However they are worded, all statements below give machine-learned estimates of the named method's results, not calculations or measurements. Some random noise has been added.

Q: What is the estimated r2SCAN energy of segregation (dopant at the optimal interface site minus dopant in the semiconductor) for Se at a site normally held by Si at an interface site in the ScRh3 (relaxed from COD 2310176)/Si(001) stack (remark: an idealized interface)? A: -1.6 eV.
Within the estimated r2SCAN approximation, the segregation energy (final minus initial energy as the dopant leaves the semiconductor interior for the best interface site) for substitutional Sn on the Ge site where ScRu (relaxed from COD 1523180) meets Ge(001) (remark: an idealized interface) takes the value -0.1 eV.
The estimated r2SCAN functional places the segregation energy (final minus initial energy as the dopant leaves the semiconductor interior for the best interface site) for B substituting for Si at the boundary between Si(110) and a film of Hf4CuSi4 (remark: an idealized interface) at about -0.8 eV.
For reference, the estimated r2SCAN interfacial segregation energy for an interface between Ni3Si (Cu3Au type) and Ge(001) containing the Cu interstitial (remark: an idealized interface) is about -1.69 eV.
For a system consisting of NbIr3 on Ge(110) with an extra Zn atom between lattice sites at the interface (remark: an idealized interface), the estimated r2SCAN interfacial segregation energy is about -2.45 eV.
Estimated r2SCAN interface segregation energy (referenced to the dopant inside the semiconductor, negative if the best interface site attracts it) for a single Be atom replacing Ge sitting between the CaSi film and the Ge(001) surface (remark: an idealized interface): about -1.0 eV.
In the estimated r2SCAN description of the Lu5Si3 (relaxed from COD 7222809)/Ge(001) heterointerface hosting substitutional B on the Ge site (remark: an idealized interface), the segregation energy (dopant energy at the best interface site minus that inside the semiconductor) is about -0.2 eV.
For the segregation energy per atom (most stable interface position minus a position inside the semiconductor) for one Cl atom in an interstitial position at the plane of contact between Ca and Si(001) (remark: an idealized interface), the estimated r2SCAN value is -7.1 eV.
